Estimated by a model fitted to DFT

Calculations on the P_Si-Re_Si complex in Si2N2O (Cmc21) with ML-predicted HSE06 yield a binding energy of the pair in charge state +2 of -0.44 eV.
Calculations on Sn replacing a W atom next to a Na_i interstitial in 2H-WSe2 with ML-predicted HSE06 yield a binding energy (positive if they attract) (Fermi level at the conduction band's bottom) of 0.86 eV.
With ML-estimated HSE06, we obtain for the C_i defect and the Hf-on-Si substitution on neighbouring sites in α-quartz SiO2 a binding energy (positive if they attract) (Hf_Si(0) + C_i(+1) → Hf_Si–C_i(+1)) of 0.47 eV.
Calculations on an interstitial Li atom in the first coordination shell of the Ga_O substitutional defect in theta-Al2O3 with surrogate HSE06 yield a binding energy with pair and constituents neutral of 3.82 eV.